Values estimated by a neural network for known or invented materials.

* Cs6Th2Cu4CI15 in I4/mmm: ML-DFT (r2SCAN) rigidity modulus 7.5 GPa
* Y6SnP2Se3 in C2/m: ML-DFT (r2SCAN) rigidity modulus 50 GPa
* AgCa$_{7}$Cl$_{4}$O$_{12}$Rh$_{6}$ in Amm2: ML-r2SCAN+rVV10 rigidity modulus 41.5 GPa
* As$_{15}$In$_{16}$Sb in I$\bar{4}$3m: ML-r2SCAN+rVV10 rigidity modulus 27.9 GPa
* Al-Ga-Re-Sn compound AlGa$_{7}$Re$_{8}$Sn$_{8}$ in Im$\bar{3}$m: ML-DFT (r2SCAN) rigidity modulus 83 GPa
* AlGeNO$_{2}$ in Cc: ML-DFT (r2SCAN) rigidity modulus 89 GPa
* AgCuIn$_{7}$Pd$_{3}$Sc$_{2}$ in P$\bar{4}$m2: ML-DFT (r2SCAN) rigidity modulus 32.1 GPa
* mercury tungsten selenide (HgW$_{2}$Se$_{4}$) in P$\bar{3}$m1: ML-r2SCAN+rVV10 rigidity modulus 26.3 GPa
* titanium tin niobium oxide (TiSnNbO$_{6}$) in P$\bar{3}$1c: ML-r2SCAN+U rigidity modulus 96 GPa
* B$_{4}$Be$_{4}$MoTb$_{2}$W in Pbam: ML-DFT (r2SCAN) rigidity modulus 144 GPa
* C8H16CuN8Pt in P-1: ML-r2SCAN+rVV10 rigidity modulus 6.1 GPa
* AsCuSnTe in I2$_{1}$2$_{1}$2$_{1}$: ML-r2SCAN+rVV10 rigidity modulus 26.6 GPa